In place of calculations or measurements, all entries below give a machine-learned model's estimate of what the named method would yield. Some random noise has been added.

Entry for an interstitial Ta atom at an interface site in the LaGe (relaxed from COD 7222537)/Si(001) stack (remark: an idealized interface): ML-r2SCAN interface segregation energy (referenced to the dopant inside the semiconductor, negative if the best interface site attracts it) = about -1.4 eV.
Our ML-r2SCAN estimate of the interface segregation energy (lowest-energy interface site minus semiconductor bulk site) for Sb on the Si sublattice in the interfacial region of Fe3Si (D03)/Si(111) (remark: an idealized interface) is -0.6 eV.
What does ML-r2SCAN give for the interface segregation energy (referenced to the dopant inside the semiconductor, negative if the best interface site attracts it) of the Ti interstitial at the buried interface of W (bcc)-covered Si(110) (remark: an idealized interface)? -2.11 eV.
Within the ML-r2SCAN approximation, the interface segregation energy (lowest-energy interface site minus semiconductor bulk site) for the Ge-on-Si substitution at the interface of Si(001) with an overlayer of Y2Au (relaxed from COD 2018284) (remark: an idealized interface) takes the value -0.3 eV.
The ML-r2SCAN number for the dopant segregation energy (best interface site relative to the semiconductor interior, negative if the interface is preferred) of a single Cu interstitial at the interface of Si(001) with an overlayer of amorphous AlO1.29N0.14 (remark: an idealized interface; a learned potential made the glass) is about -0.2 eV.
Note on the SrSi (relaxed from COD 1538529)/Ge(001) interface with the Zn_Ge substitutional defect (remark: an idealized interface): segregation energy per atom (most stable interface position minus a position inside the semiconductor) with ML-r2SCAN is -0.83 eV.
Next is one Na atom in an interstitial position placed at the Hf5Ge3-on-Ge(111) interface (remark: an idealized interface), where ML-r2SCAN puts the best-site segregation energy at about -0.6 eV.
For the Sc (hcp)/SiGe(001) heterointerface hosting a single Mn interstitial (remark: an idealized interface), the interfacial segregation energy at the ML-r2SCAN level of theory is -1.3 eV.
The value we adopt for the ML-r2SCAN best-site segregation energy (interface minus semiconductor interior) of Be occupying one Si site at the interface of Si(111) with an overlayer of Hf3Si2 (U3Si2 type) (remark: an idealized interface) is -1.87 eV.
The predicted bulk-to-interface transfer energy (dopant energy at the best interface site minus that in the semiconductor) for one Se atom in place of a host Si atom located at the Si(001)/Bi boundary (remark: an idealized interface), using ML-r2SCAN, is -1.6 eV.
In the ML-r2SCAN description of Sn substituting for Ge at the interface between ScGe (CrB type) and Ge(001) (remark: an idealized interface), the interfacial segregation energy (energy at the preferred interface site, taking the semiconductor interior as zero) is 0.0 eV.
For the segregation energy (final minus initial energy as the dopant leaves the semiconductor interior for the best interface site) of the TaNi2/SiGe(001) heterointerface hosting S at an interstitial site (remark: an idealized interface), ML-r2SCAN yields -2.03 eV.
The value we adopt for the ML-r2SCAN segregation energy (best interface site versus semiconductor bulk, negative values favour pile-up) of one Li atom in an interstitial position located at the Ge(110)/TaGe2 boundary (remark: an idealized interface) is -1.09 eV.
Going by ML-r2SCAN, the interfacial dopant segregation energy for the In-on-Si substitution at the interface between TaIr3 and Si(001) (remark: an idealized interface) should be -1.2 eV.
According to ML-r2SCAN, the segregation energy (final minus initial energy as the dopant leaves the semiconductor interior for the best interface site) for an interface between Hf5Si3 and Ge(111) containing the N_i defect (remark: an idealized interface) equals -2.27 eV.
The ML-r2SCAN functional places the segregation energy (best interface site versus semiconductor bulk, negative values favour pile-up) for the Ru_i defect placed at the Zr6FeAl2 (relaxed from COD 8104156)-on-Si(001) interface (remark: an idealized interface) at -2.6 eV.
Applied to the Cu_i defect at the SiGe(110) face beneath a layer of C49-TiSi2 (C49) (remark: an idealized interface), ML-r2SCAN gives the interface segregation energy (lowest-energy interface site minus semiconductor bulk site) as -1.7 eV.
This section concerns Mn at an interstitial site at the interface of Si(001) with an overlayer of amorphous Al0.6Nd0.4O1.5 (remark: an idealized interface; a learned potential made the glass), whose solute segregation energy (energy with the dopant at its preferred interface site less that with it in the semiconductor) in ML-r2SCAN is about 0.4 eV.
